Formula; Space group; System; Method; Result
calcium gallium hydride CaGaH5; Pnma; at 300 K; ML-r²SCAN; isotopically pure lattice thermal conductivity 2.0 W/(m K)
KInSb3P; P1; at 300 K; ML-r²SCAN; isotopically pure lattice thermal conductivity 1.2 W/(m K)
Tl2Sb2AsSe3; P1; -; ML-r2SCAN+rVV10; mean lattice thermal conductivity with one isotope of each element at 300 K by the Boltzmann equation in r2SCAN 0.4 W/(m K)
FrCsGeCl6; P-3m1; temperature: 300; ML-r²SCAN; mean lattice thermal conductivity with one isotope of each element at 300 K by the Boltzmann equation in r2SCAN 0.4 W/(m K)
Sr2CrO4Br; Pbcm; at 300 K; ML-r2SCAN+U; isotopically pure lattice thermal conductivity 2.0 W/(m K)
Li2Si2O5; Pbcm; at 300 K; ML-r²SCAN; isotopically pure lattice thermal conductivity 8 W/(m K)
Cs2GeF6; Pm; at 300 K; ML-r²SCAN; isotopically pure lattice thermal conductivity 0.6 W/(m K)
sodium copper silver phosphide Na4CuAgP2; R3m; temperature: 300; ML-r²SCAN; mean lattice thermal conductivity with one isotope of each element at 300 K by the Boltzmann equation in r2SCAN 1.6 W/(m K)
Ba2TeO5; Pnma; at 300 K; ML-r2SCAN+rVV10; isotopically pure lattice thermal conductivity 1.7 W/(m K)
NaAuS; Ccc2; at 300 K; ML-r2SCAN+rVV10; isotopically pure lattice thermal conductivity 1.2 W/(m K)
Ho(SeO3)Cl; Pnma; temperature: 300; ML-r²SCAN; mean lattice thermal conductivity with one isotope of each element at 300 K by the Boltzmann equation in r2SCAN 2.1 W/(m K)
RbTlIn2Se4; P4/nbm; temperature: 300; ML-r2SCAN+rVV10; mean lattice thermal conductivity with one isotope of each element at 300 K by the Boltzmann equation in r2SCAN 0.7 W/(m K)
TiGa3AsSe5; Pm; at 300 K; ML-r²SCAN; isotopically pure lattice thermal conductivity 7 W/(m K)
BiOCl; C2; -; ML-r2SCAN+rVV10; mean lattice thermal conductivity with one isotope of each element at 300 K by the Boltzmann equation in r2SCAN 2.2 W/(m K)
aluminum indium nitride Al7InN8; R3m; -; ML-r²SCAN; mean lattice thermal conductivity with one isotope of each element at 300 K by the Boltzmann equation in r2SCAN 104 W/(m K)
Dy2O2(CN2); P-3m1; -; ML-r²SCAN; mean lattice thermal conductivity with one isotope of each element at 300 K by the Boltzmann equation in r2SCAN 9 W/(m K)